Approximate values from a learned model for known or invented materials (not first-principles results).

Compound & Space group & Case & Method & Result \\
\hline
K$_3$Ge$_2$Nb$_3$O$_{13}$ & P$\bar{3}$m1, No. 164 & temperature: 300 K & ML-r2SCAN & κ$_L$ (isotopically pure) 2.69 W/(m·K) \\
SrAl2Se4 & C2/c & at 300 K & ML-r2SCAN & κ$_L$ (isotopically pure) 1.65 W/(m·K) \\
LaYO$_2$(O$_2$) & Cm, No. 8 & - & ML-r2SCAN & average lattice thermal conductivity κ$_L$ at 300 K without isotope scattering (Boltzmann transport equation, r2SCAN) 8.4 W/(m·K) \\
CuZn$_4$Sn$_3$P$_{16}$O$_{48}$ & P1, No. 1 & temperature: 300 K & ML-r2SCAN & κ$_L$ (isotopically pure) 1.01 W/(m·K) \\